Estimates for ideal, clean interfaces

Q: What does ML-predicted r²SCAN+rVV10 give for CuAu(101) on top of RhSi(001) (remark: this method has passed no lab check, and failed one on pairs that react)?
A: The reversible work per unit area to separate the interface into two free surfaces is 2.52 J/m².

Q: What does ML-predicted r²SCAN+rVV10 give for LaS(100) (Fm-3m) deposited on Mg2Sn(111) (Fm-3m) (remark: this method failed a lab check: work of separation)?
A: The work per unit area to separate the interface into two free surfaces is 1.03 J/m².